Crystal	Symmetry	Functional	Average electron effective mass [mₑ]
Cs4Cu2Se3SO16	P-1	ML-r2SCAN meta-GGA	28
Ba3CoSi2O8	P-3, trigonal	ML-r2SCAN meta-GGA	19.4
Tl3BiSb2O6	C2/m	ML-r²SCAN+rVV10	0.35
Ba3Ge4S	I4/mcm, tetragonal	ML-r2SCAN meta-GGA	0.59
Li3AlSiO5	Pna2_1, orthorhombic	ML-r2SCAN meta-GGA	0.55
C15H15NO4S	P-1	ML-r2SCAN meta-GGA	8.5
Sr3Mg2As2Te2	R-3m, rhombohedral	ML-r²SCAN+rVV10	0.42
BaSnN2	I-42d, tetragonal	ML-r2SCAN meta-GGA	0.244
Sn2H19C14NO2	P-1, triclinic	ML-r²SCAN+rVV10	4.9
TbIn5Se3S5	Pna21	ML-r2SCAN meta-GGA	0.49
BaTi4N6	Cmcm	ML-r2SCAN meta-GGA	1.12
SnSiSe3	Cc, monoclinic	ML-r2SCAN meta-GGA	0.67
HfSn2S6	P-31m, trigonal	ML-r²SCAN+rVV10	0.59
BaPtF	R-3m, rhombohedral	ML-r2SCAN meta-GGA	0.46
Na4Y3CrO8	P21/c	ML-r²SCAN+U	4.2
In(IO3)3	P63	ML-r2SCAN meta-GGA	1.33
BaThP2	R-3m, rhombohedral	ML-r2SCAN meta-GGA	0.275
RbSc13Ti6S32	P-1, triclinic	ML-r²SCAN+rVV10	2.14
K3Co3TcO8	R-3m, rhombohedral	ML-r2SCAN meta-GGA	3.5
Cs9Ca6La4I12Cl21	I4/mmm	ML-r²SCAN+rVV10	11.4
Pb3Y4F18	P-42_1c, tetragonal	ML-r2SCAN meta-GGA	1.74
KCu2PSe4	P2_13, cubic	ML-r²SCAN+rVV10	1.27
Ca8V4ZnO19	I-4, tetragonal	ML-r2SCAN meta-GGA	8.7
C12H24CuO2	P-1	ML-r²SCAN+rVV10	19.9